| Crystal | Space group | Theory | Result |
|---|---|---|---|
| CaTa$_{26}$N$_{27}$ | P$\bar{3}$m1 | ML-r2SCAN, quasi-harmonic to first order | mean linear thermal expansion at 300 K by r2SCAN 6 10⁻⁶/K |
| Na2SeO4 | C2/m | ML-r²SCAN | electronic permittivity 2.4 |